Properties predicted by machine learning for materials that may not exist (not simulated directly).

InZnIr$_5$Ti$_3$ (R3m, #160) by ML-r2SCAN => heat of formation -0.73 eV atom⁻¹
CoZr$_{17}$Ba$_3$P$_{19}$ (P$\bar{3}$m1, #164) by ML-r2SCAN => plasma frequency 2.59 eV
HfLa$_3$O (P4/mmm, #123) by ML-r2SCAN+rVV10 => bulk modulus K 64 GPa
bilayer of Bi$_2$Te$_3$ by ML-r2SCAN+rVV10 (remark: this method failed a lab check) => work of separation W$_{sep}$ 0.301 J/m^2
Pt$_8$Ag$_8$NiCu (R32, #155) by ML-r2SCAN => plasma frequency 5.11 eV
RuZrSi (Pnma, #62), (210) surface by ML-r2SCAN => adsorption energy E$_{ads}$ of N at the r2SCAN level -1.25 eV
Ag2CsS5TaTe2 (Pnma), H_i center by an ML model of the study of a defect (r2SCAN, against HSE06's band edges) (remark: further charges may be stable) => defect formation energy at mid-gap under the most favorable growth conditions 1.31 eV
CuY$_2$KSe$_4$ (Pmmn, #59) by ML-HSE06+D3 => predicted energy band gap 2.04 eV